Estimated by a model fitted to DFT

crystal	space group	case	functional	remark	result
baddeleyite-type HfO2	-	N at an interstitial site as a nearest neighbour of a single N interstitial	ML-estimated HSE06	shallow levels aren't counted	+4/+2 ionization level above the VBM 1.18 eV
4H-carborundum	P63mc	complex formed by the vanadium interstitial and a C antisite on the Si site	surrogate HSE	-	binding energy Eb (C_Si^{×} + vanadium_i^{••} ⇌ (C_Si-vanadium_i)^{••}, energy cost of separating the pair) 1.86 eV